Predictions of a model fitted to DFT for real and hypothetical materials.

amorphous SiO<sub>2</sub>/HfO<sub>2</sub> with a mixed-oxide dipole layer (75% Sc, 25% B) / ML-r²SCAN (remark: a learned potential made the glass; this method failed a lab check; the HfO2 is largely crystalline) / ΔV<sub>th</sub>: -0.127 V